Be4P2Te (space group P42/nmc), (101) surface
functional: ML-r2SCAN+rVV10
valence band maximum below the vacuum level: 4.87 eV